Estimates, from a fitted model

Columns: ML-estimated Young modulus [gigapascals]; ML-estimated polycrystalline bulk modulus [gigapascals]
Ca₃GaNd = 32 26
H₉HfN₃S₄ = 21 15
LiMgSi2 = 100 57
P₅Zr₂ = 180 130
AgGe₂ = 70 77
ZnC2B2 = 270 160
Ba₂O₆PrTa = 150 140
LaPt₁₁Sm = 200 190
Al₂BaO₇Sm₂ = 240 160
Dy3Sc2Se7 = 90 73
Zn₀.₉₅Au₀.₀₅ = 100 90
W₀.₉₇Nb₀.₀₃ = 390 310
C₄CeGdNbTa = 260 180
CrNiW = 300 260
O₄PbRu = 120 120
Ti₀.₈₆Nb₀.₁₄C = 470 250